ML-r2SCAN+rVV10 with HSE06 band edges gives AlPO4(10−12) (berlinite type) covered by RuAl(110) a Schottky barrier to the conduction band of 2.9 eV.